Output of a DFT surrogate for real and hypothetical materials (not simulated directly).

Calculations on amorphous Al5B67H28 (mass density 1.590 g cm⁻³) with ML-r2SCAN+rVV10 (remark: a learned potential made the glass; the potential biases the coordination) yield an average coordination number of 6.0.
Calculations on Fe71Ni12P17 glass with ML-r2SCAN (remark: a learned potential made the glass) yield an average coordination number of 12.3.
Calculations on amorphous Al13Se52Ta16Te19 with ML-r2SCAN+rVV10 (remark: a learned potential made the glass) yield an average coordination number of 3.8.
With ML-r2SCAN, we obtain for amorphous Ni71Sn29 (remark: a learned potential made the glass) an average coordination number of 11.3.
With ML-r2SCAN, we obtain for Co46Zr54 glass (remark: a learned potential made the glass) an average coordination number of 12.3.
Calculations on Al33B8Ni44Ti15 glass with ML-r2SCAN (remark: a learned potential made the glass) yield an average coordination number of 12.0.
Calculations on Co83Ni9Ta8 glass with ML-r2SCAN (remark: a learned potential made the glass) yield an average coordination number of 12.5.
Calculations on amorphous B0.45H0.25N0.17Si0.13 (mass density 2.345 g cm⁻³) with ML-r2SCAN+rVV10 (remark: a learned potential made the glass; the potential biases the coordination) yield an average coordination number of 4.5.